Calculated results with some random noise added

Crystal, Symmetry, Case, Method, Remark, Result
monoclinic zirconium dioxide, P21/c, oxygen divacancy, approximate HSE06, -, E(3+/4+) - E_VBM 3.35 eV
wurtzite AlN, P63mc, O on N's site next to interstitial N, approximate HSE06, O_N–N_i(+3) is lower with its parts further apart; the host may rearrange around O_N–N_i(+3), binding energy Eb (positive = bound) for O_{N}⁺ + N_{i}²⁺ → (O_{N}-N_{i})³⁺ -1.84 eV
α-quartz silicon dioxide, -, "migration of the Pd interstitial, net charge 0", approximate r2SCAN, -, barrier to migration in the [0 0 1] direction 0.28 eV
gallium(III) nitride (GaN), -, pair made of Mn substituting for Ga and Mg substituting for Ga, approximate HSE06, -, E(−/0) - E_VBM 1.53 eV
monoclinic hafnia, P21/c, pair made of N substituting for O and La substituting for Hf, approximate HSE06, La_Hf–N_O(0) has rearranged away from the named sites; the host may rearrange around La_Hf–N_O(0), E(2−/0) - E_VBM 1.76 eV
C, Fd-3m, "vanadium migration by the interstitial mechanism, diamond-cubic, charge 0, unpaired electrons: 1", approximate HSE06, -, 3D migration barrier 1.88 eV
monoclinic gallium(III) oxide, -, pair made of Mg substituting for Ga and In substituting for Ga, approximate HSE06, -, E(0/+) - E_VBM 0.04 eV
zircon-type hafnium orthosilicate, -, pair made of H in an interstitial position and H in an interstitial position, approximate HSE06, -, binding energy Eb (positive = bound) for Fermi level at the conduction band minimum -0.09 eV
4H-silicon carbide, -, pair made of H in an interstitial position and P substituting for C, approximate HSE06, -, E(0/2+) - E_VBM 1.44 eV
IGZO (InGaZnO4), P2/m, "pair made of W substituting for In and F substituting for O, ordered alloy", approximate HSE06, -, binding energy Eb (positive = bound) for neutral pair from neutral constituents -0.42 eV
Si2N2O, Cmc21, N on O's site next to interstitial H, approximate HSE06, -, binding energy Eb (positive = bound) for N_{O}⁰ + H_{i}⁺ → (N_{O}-H_{i})⁺ 1.08 eV
alpha-Al2O3, R-3c, Y on Al's site, approximate HSE06, at or just beyond a band edge in HSE06, E(−/0) - E_VBM 8.46 eV
beta-silicon nitride, -, pair made of O in an interstitial position and antisite Si on the N sublattice, approximate HSE06, Si_N–O_i can rearrange into a lower defect; the host may rearrange around O_i(-2), binding energy Eb (positive = bound) for Si_{N}⁻ + O_{i}²⁻ → (Si_{N}-O_{i})³⁻ 0.3 eV
cubic yttria, -, pair made of N substituting for O and Hf substituting for Y, approximate HSE06, -, binding energy Eb (positive = bound) for Hf_{Y}⁺ + N_{O}²⁺ → (Hf_{Y}-N_{O})³⁺ -0.03 eV
BAs, F-43m, "Mg migration by the vacancy mechanism, zinc-blende, on B's site, paired with a vacancy of B, charge -4", approximate HSE06, "The guest and the vacancy have formal charges of one sign, so they may repel, and be kept together only by the definition; The r2SCAN search in 216 sites also met a path whose top is at only about 3.3 eV; The program warned of excitonic_instability at the lowest form or on the highest hop, so an electronic state may not be the lowest; At the highest saddle the closed shell isn't the lowest electronic state; In r2SCAN a state with 2 unpaired electrons is lower at the lowest form or the saddle, and no path was calculated in it", 3D migration barrier 4.39 eV
silicon (Si), -, pair made of C in an interstitial position and C in an interstitial position, approximate HSE06, -, binding energy Eb (positive = bound) for C_{i}⁻ + C_{i}⁰ → (C_{i}-C_{i})⁻ 2.85 eV